Calculated results with some random noise added

## monoclinic HfO2, In on the Hf sublattice and substitutional N on the O site side by side
approximate HSE06 results
transition level for +4/+3 relative to the VBM: 0.49 eV